Surrogate-model predictions

formula; space group; case; method; remark; result
zincblende SiC; -; O_{C}-Li_{i}; ML-predicted HSE06; shallow levels aren't counted; charge-state transition level (2+/+) under the CBM 1.07 eV
baddeleyite-type HfO2; -; Fe_{Hf}-F_{i}; ML-HSE06; -; E_bind (energy cost of separating the pair) for Fe_{Hf}• + F_{i}× ⇌ (Fe_{Hf}-F_{i})• 0.45 eV
c-Si; -; Sb_{Si}-Co_{i}; surrogate HSE06; -; E_bind (energy cost of separating the pair) for neutral defects 0.06 eV
β-Ga2O3; C2/m; Li on Ga's site next to interstitial Ga; ML-estimated HSE06; -; E_bind (energy cost of separating the pair) for Li_{Ga}× + Ga_{i}••• ⇌ (Li_{Ga}-Ga_{i})••• 2.19 eV
CaF2; Fm-3m; interstitial C next to interstitial F; ML-HSE06; -; E_bind (energy cost of separating the pair) for C_{i}•••• + F_{i}′ ⇌ (C_{i}-F_{i})••• 3.1 eV
β-Si3N4; -; C_{Si}-Cd_{Si}; ML-estimated HSE06; -; E_bind (energy cost of separating the pair) for C_{Si}× + Cd_{Si}′′ ⇌ (C_{Si}-Cd_{Si})′′ 0.75 eV
θ-Al2O3; C2/m, No. 12; N_{O}-Ni_{i}; ML-HSE06; -; E_bind (energy cost of separating the pair) for Fermi level at the conduction band minimum 0.44 eV
monoclinic ZrO2; P21/c; Ga on Zr's site next to interstitial Li; estimated HSE06; -; E_bind (energy cost of separating the pair) for Ga_{Zr}′ + Li_{i}′ ⇌ (Ga_{Zr}-Li_{i})′′ 0.75 eV
diamond-cubic Ge; -; diffusion of interstitial W, q = +2; ML-predicted r2SCAN; -; migration barrier 1.1 eV
bixbyite In2O3; Ia-3; Ga on O's site next to interstitial Ni; ML-estimated HSE06; shallow levels aren't counted; charge-state transition level (3+/+) referenced to the VBM 1.35 eV
cassiterite (SnO2); -; Ca_{Sn}-C_{i}; ML-HSE06; shallow levels aren't counted; charge-state transition level (2+/0) under the CBM 0.19 eV